formula, symmetry, system, functional, remark, result
monoclinic LaMnF5, C2/c, -, ML-r2SCAN+U, -, bulk elastic modulus 76 GPa
monoclinic WO3, P2_1/m, Nb on the W site (Nb_W), ML-DD-RSH-CAM, further charges may be stable, transition level ε(0/+) measured from the VBM 1.68 eV
Y on a diamond(110) substrate, -, -, ML-r2SCAN with HSE06 band edges, this method failed a lab check, Ec − EF at the interface 4.22 eV
amorphous Al48Zr30Hf22 oxide, -, -, ML-r2SCAN+rVV10, a learned potential made the glass, mass density ρm 5.58 g/cc
Pt, P63/mmc, dilute Ni solute, ML-r2SCAN+rVV10, -, solution energy referenced to the solute's elemental chemical potential -0.30 eV
GdCrO3, C2/c, -, ML-r2SCAN+rVV10, -, bulk elastic modulus 198 GPa
monoclinic Mg4SiS6, Cc, -, ML-r2SCAN+rVV10, -, electron effective mass 0.41 m_e
interface between La0.6P0.4O1.9 and GaN, -, -, ML-r2SCAN with hybrid band edges, a learned potential made the glass; this method failed a lab check, conduction band step from GaN to La0.6P0.4O1.9 3.01 eV
amorphous SiO2/HfO2 with an oxide layer of 50% Pr and 50% Y, -, -, ML-DFT-r2SCAN, a learned potential made the glass; this method failed a lab check; the HfO2 is largely crystalline, Vth shift -0.525 V
tetragonal Mn5Ag8Ge3Ir3, I4mm, -, ML-DFT-r2SCAN, -, ħω_p 3.61 eV
ZrAg on a H-terminated diamond(001) substrate, -, -, ML-DFT-r2SCAN, -, interface energy per unit area 1.32 J/m2
monoclinic TaNb2Ag3O9, P2_1/m, -, ML-DD-RSH-CAM with spin-orbit coupling, -, estimated bandgap energy 3.71 eV
tetragonal CuGaAsS4, I-4, -, ML-DFT-HSE06, -, high-frequency dielectric constant 7.12
tetragonal ordered CsLiTe0.5Se0.5, P4mm, -, ML-r2SCAN+rVV10, -, electron effective mass 0.35 m_e
monolayer α-In2Se3 (octahedral In down) on CoSi2(111), -, -, ML-r2SCAN+rVV10 with HSE06 band edges, this method failed a lab check, Ec − EF at the interface -0.38 eV
hexagonal LiIrAsP, P6_3mc, (11-20) slab, ML-DFT-r2SCAN, -, work function Φ 4.24 eV
C4H14BrDyO9, C2/c, -, ML-r2SCAN+rVV10, -, electron effective mass 4.1 m_e
face-centered cubic Rh, -, isolated Sn impurity, ML-DFT-r2SCAN, -, solution energy referenced to the solute's elemental chemical potential -0.70 eV
TiB on a 4H-SiC(0001) substrate, -, -, ML-r2SCAN with HSE06 band edges, this method failed a lab check, Ec − EF at the interface 1.00 eV
tetragonal HfSb12Sn3, P4/mmm, -, ML-DFT-r2SCAN, -, formation energy from the elements 0.04 eV atom⁻¹
a-Ge0.26As0.38Sb0.09Te0.27, -, -, ML-r2SCAN+rVV10, a learned potential made the glass, elastic modulus 30.3 GPa
orthorhombic NaMgVO4, Cmcm, -, ML-DFT-r2SCAN, -, high-frequency dielectric constant 3.26
monoclinic ordered Cs0.5Rb0.5O, C2/c, -, ML-r2SCAN+rVV10, -, electron effective mass 0.70 m_e
monoclinic Ra3V2P2WO16, C2/m, -, ML-DFT-r2SCAN, -, electron effective mass 9.3 m_e